Estimates, from a fitted model

# ML-estimated band gap [eV]
LiLaSiSe4 2.8
SrGe0.96Hf0.04F6 8.6
BaTi0.25Hf0.75O3 3.7
Co4Ge2H2O9 (Imm2) 3.2
Be0.85Mg0.15S 4.4
BaHI0.98Cl0.02 4.1
BeGeSb2 0.70
Li3GaAs2 1.5